trigonal Se(10-10) with a tetragonal MnIr(101) overlayer by ML-r²SCAN+rVV10 with HSE06 band edges (remark: this method failed a lab check) -> electron barrier 1.07 eV
monoclinic CuNbO<sub>3</sub>(021) with a cubic LaMg<sub>2</sub>(100) overlayer by ML-r²SCAN+rVV10 with HSE06 band edges (remark: this method failed a lab check) -> electron barrier 0.21 eV
Fm-3m Rh(100) on Fm-3m SnF3(100) by ML-r²SCAN+rVV10 with HSE06 band edges (remark: this method failed a lab check) -> electron barrier 1.53 eV
cubic GaSb(100) with a tetragonal Pt<sub>2</sub>Si(112) overlayer by ML-r²SCAN+rVV10 with HSE06 band edges (remark: this method failed a lab check) -> electron barrier 0.54 eV